Q: What does ML-r2SCAN with HSE06 band edges give for a VPd3/InP(100) stack (remark: this method failed a lab check)?
A: The n-type Schottky barrier height is 0.41 eV.

Q: What does ML-r2SCAN give for a-Ta-Bi-O (cation ratio Ta:Bi = 85:15) (remark: a learned potential made the glass)?
A: The total dielectric constant (electronic + ionic) is 20.9.